Predictions of a model fitted to DFT for real and hypothetical materials (not first-principles results):

ML-r2SCAN+rVV10 with HSE06 band edges gives P6/mmm YSi2(10-10) on F-43m AlSb(110) (remark: this method failed a lab check) an n-type Schottky barrier of 0.9 eV. ML-r2SCAN+rVV10 gives a-Zn0.39In0.31Mg0.3O1.15 (remark: a learned potential made the glass) a ρ of 5.4 g/cm3.